Estimated by a model fitted to DFT

A complex of an oxygen vacancy and an extra, interstitial beryllium atom in hexagonal La2O3 (space group P-3m1) was studied in ML-estimated HSE06 (remark: shallow levels aren't counted), where its transition level for +1/0 relative to the VBM equals 4.32 eV.